{"formula": "Ba3Sr6MoW2O18", "sg": "P1", "xc": "ML-DFT (r2SCAN)", "me* [m₀]": 3.4}